Machine-learning estimates, not calculations

When Pnma Ni2Si(001) on Pnma NiGe(011) is calculated with ML-predicted r²SCAN+rVV10, the work of separation is 2.93 J/m². When Ga(010) on YTaO₄(1̄11) is calculated with ML-predicted r²SCAN+rVV10 (remark: this method failed a lab check: a work of adhesion's change between two substrates), the work of separation is 0.62 J/m². When Zr(0001) covered by LaSn₃(111) is calculated with ML-predicted r²SCAN+rVV10, the work of separation is 2.63 J/m². We ran ML-predicted r²SCAN+rVV10 on Pnma PtGe(001) on Pnma La2TiO5(100) (remark: this method failed a lab check: work of separation) and found that its work of separation is 1.33 J/m². When CuBS₂(101) covered by FeNi(001) is calculated with ML-predicted r²SCAN+rVV10 (remark: this method failed a lab check: work of separation), the work of separation is 2.68 J/m². When bcc W(100) covered by ThNi₂(0001) is calculated with ML-predicted r²SCAN+rVV10, the work of separation is 5.59 J/m². When hexagonal MoS₂(0001) covered by YMg(100) is calculated with ML-predicted r²SCAN+rVV10 (remark: this method failed a lab check: work of separation), the work of separation is 1.75 J/m². When InSe(0001) (P6₃/mmc) covered by hexagonal MoTe₂(0001) is calculated with ML-predicted r²SCAN+rVV10, the work of separation is 0.26 J/m². We ran ML-predicted r²SCAN+rVV10 on I-42d CuInTe2(001) on Fm-3m NaF(100) and found that its work of separation is 0.13 J/m². We ran ML-predicted r²SCAN+rVV10 on La₂O₂Te(103) covered by Ba₂PCl(0001) and found that its work of separation is 0.41 J/m². We ran ML-predicted r²SCAN+rVV10 on Fm-3m Ag(110) on P21/c Ba2TiO4(001) (remark: this method failed a lab check: work of separation) and found that its work of separation is 0.67 J/m². When Bi₂O₂Te(112) covered by Rh₂O₃(010) is calculated with ML-predicted r²SCAN+rVV10, the work of separation is 1.49 J/m². When VN(100) covered by Y₂BiO₂(101) is calculated with ML-predicted r²SCAN+rVV10, the work of separation is 0.99 J/m². We ran ML-predicted r²SCAN+rVV10 on Ta₄AlC₃(0001) covered by CoAl(100) and found that its work of separation is 6.59 J/m². When P4/mmm MnPt(110) on P63/mmc MnBi(10-10) is calculated with ML-predicted r²SCAN+rVV10, the work of separation is 1.96 J/m². When LiI(100) covered by BaSnO₃(100) is calculated with ML-predicted r²SCAN+rVV10, the work of separation is 1.21 J/m². When V(110) on B-terminated NbB₂(0001) is calculated with ML-predicted r²SCAN+rVV10 (remark: this method has passed no lab check, and failed one on pairs that react), the work of separation is 6.03 J/m². When PrPt₂(110) covered by Nb₃Sn(110) is calculated with ML-predicted r²SCAN+rVV10, the work of separation is 4.67 J/m². We ran ML-predicted r²SCAN+rVV10 on Pt₃Si(101̄) covered by Zr₅Te₄(100) and found that its work of separation is 1.68 J/m². When cubic GaN(111)B covered by YH₂(111) is calculated with ML-predicted r²SCAN+rVV10 (remark: this method failed a lab check: work of separation), the work of separation is 2.88 J/m². We ran ML-predicted r²SCAN+rVV10 on I4/mmm In(101) on I-4 BPO4(100) (remark: this method failed a lab check: work of separation) and found that its work of separation is 0.3 J/m². When CsPbF₃(110) covered by Zr₂Si(211) is calculated with ML-predicted r²SCAN+rVV10 (remark: this method failed a lab check: work of separation), the work of separation is 1.18 J/m². We ran ML-predicted r²SCAN+rVV10 on La₂O₂S(011̄1) covered by PaOBr₃(101̄) and found that its work of separation is 0.38 J/m². When LiPd(101̄0) covered by Nb₅Si₃(110) is calculated with ML-predicted r²SCAN+rVV10, the work of separation is 3.5 J/m². We ran ML-predicted r²SCAN+rVV10 on P63/mmc NiAs(10-10) on C2/m CuAl(11-2) and found that its work of separation is 2 J/m². When ZnSnSb₂(110) covered by VTc(110) is calculated with ML-predicted r²SCAN+rVV10 (remark: this method failed a lab check: work of separation), the work of separation is 2.44 J/m². When MgSb₂O₆(100) covered by Zr₂Ni(211) is calculated with ML-predicted r²SCAN+rVV10 (remark: this method failed a lab check: work of separation), the work of separation is 4.76 J/m². We ran ML-predicted r²SCAN+rVV10 on Sr₃GaN₃(0001) covered by Ti₂O(101̄0) (remark: this method failed a lab check: work of separation) and found that its work of separation is 3.11 J/m². When TaN(101̄1) (P6̄2m) covered by Ni(100) is calculated with ML-predicted r²SCAN+rVV10, the work of separation is 3.68 J/m². When Pm-3n Nb3Pt(111) on Fm-3m Ag(111) is calculated with ML-predicted r²SCAN+rVV10, the work of separation is 2.79 J/m². We ran ML-predicted r²SCAN+rVV10 on Sb₂S₃(100) covered by MgAu(110) (remark: this method failed a lab check: work of separation) and found that its work of separation is 0.68 J/m². When P63/mmc Cr2AlC(0001) on Immm Li2PdO2(001) is calculated with ML-predicted r²SCAN+rVV10 (remark: this method failed a lab check: work of separation), the work of separation is 1.9 J/m².